## Pb7Re7Nb3O28F14 (I-4)
ML-r²SCAN+rVV10 results
electron band mass: 10 m_0

## SrNiAgGeRh4 (P4mm)
ML-r²SCAN results
ħω_p: 3.7 eV

## Mn8In3BiO18 (Cmmm), (100) surface
ML-r²SCAN+rVV10 results
surface energy σ: 1.2 J m-2

## Y5Ni2Sb5Se5S (P21/m)
ML-r²SCAN+rVV10 results
compression modulus: 78 GPa

## amorphous Hf53N26Al21 oxide
ML-r²SCAN with HSE06's shift results
remark: a learned potential made the glass; this method failed a lab check
estimated E_Tauc: 4.3 eV

## Sn6Se82S12 glass
ML-r²SCAN+rVV10 results
remark: a learned potential made the glass
formation energy per atom: 0.0 eV per atom

## half-Heusler BiRhZr, (1 1 0) slab, from the bulk band edges
ML-HSE results
VBM depth below vacuum: 4.2 eV

## RuPaV3 (C2/m)
ML-r²SCAN results
ħω_p: 2.8 eV